1. Ir(001)/NaF(001) (rock salt type) stack: ML-r2SCAN+rVV10 (remark: this method failed a lab check) interface separation energy 0.45 J/m2
2. W(110)/C(001) (diamond structure) stack: ML-r2SCAN+rVV10 (remark: this method failed a lab check) interface separation energy 4.58 J/m2
3. Sb(0001)/RuO2(100) (rutile type) stack: ML-r2SCAN+rVV10 (remark: this method failed a lab check) interface separation energy 0.81 J/m2
4. TiN(001)/SnO2(110) (rutile type) stack: ML-r2SCAN+rVV10 (remark: this method failed a lab check) interface separation energy 1.74 J/m2
5. Fe(110) on HfC(110) (rock salt structure): ML-r2SCAN+rVV10 (remark: this method failed a lab check) interface separation energy 4.66 J/m2
6. CuZn(110) on SrHfO3(001) (orthorhombic perovskite structure): ML-r2SCAN+rVV10 (remark: this method failed a lab check) interface separation energy 1.12 J/m2
7. Tl(0001)/ZrSi(210) (FeB type) stack: ML-r2SCAN+rVV10 (remark: this method failed a lab check) interface separation energy 1.27 J/m2
8. Sb(0001)/La2O3(0001) (A-type sesquioxide type) stack: ML-r2SCAN+rVV10 (remark: this method failed a lab check) interface separation energy 0.31 J/m2
9. Cd(0001) on NbSi2(11−21) (C40 structure): ML-r2SCAN+rVV10 (remark: this method failed a lab check) interface separation energy 1.56 J/m2
10. Pd(111)/Ti2N(110) (anti-rutile type) stack: ML-r2SCAN+rVV10 (remark: this method failed a lab check) interface separation energy 4.38 J/m2
11. Cu(111)/LaInO3(010) (orthorhombic perovskite type) stack: ML-r2SCAN+rVV10 (remark: this method failed a lab check) interface separation energy 2.00 J/m2
12. K(110) on Mo2N(101) (anti-anatase structure): ML-r2SCAN+rVV10 (remark: this method failed a lab check) interface separation energy 1.04 J/m2
13. TiAl(101)/Nb2O5(111) (B-type pentoxide type) stack: ML-r2SCAN+rVV10 (remark: this method failed a lab check) interface separation energy 2.19 J/m2
14. Os(0001)/Pd2Si(0001) (Fe2P type) stack: ML-r2SCAN+rVV10 (remark: this method failed a lab check) interface separation energy 3.67 J/m2
15. Nb(110) on C(0001) (graphite structure): ML-r2SCAN+rVV10 (remark: this method failed a lab check) interface separation energy 1.36 J/m2
16. Sb(0001) on LaGaO3(010) (orthorhombic perovskite structure): ML-r2SCAN+rVV10 (remark: this method failed a lab check) interface separation energy 1.15 J/m2
17. Tl(0001) on ZnTiO3(10−14) (ilmenite structure): ML-r2SCAN+rVV10 (remark: this method failed a lab check) interface separation energy 0.52 J/m2
18. Au(111)/LaPO4(010) (monazite type) stack: ML-r2SCAN+rVV10 (remark: this method failed a lab check) interface separation energy 0.49 J/m2
19. Bi(0001)/Y2O3(110) (bixbyite type) stack: ML-r2SCAN+rVV10 (remark: this method failed a lab check) interface separation energy 0.46 J/m2
20. Al3Sc(111)/PbF2(110) (fluorite type) stack: ML-r2SCAN+rVV10 (remark: this method failed a lab check) interface separation energy 0.92 J/m2
21. Pt(001) on ZrSi2(001) (C49 structure): ML-r2SCAN+rVV10 (remark: this method failed a lab check) interface separation energy 5.08 J/m2
22. Ir(001)/BaSO4(100) (baryte type) stack: ML-r2SCAN+rVV10 (remark: this method failed a lab check) interface separation energy 0.70 J/m2
23. TiAl(101)/Mo-ended Mo3Si(001) (A15 type) stack: ML-r2SCAN+rVV10 (remark: this method failed a lab check) interface separation energy 3.80 J/m2
24. Mo(110)/Al-ended Ti2AlC(0001) (211 MAX type) stack: ML-r2SCAN+rVV10 (remark: this method failed a lab check) interface separation energy 4.26 J/m2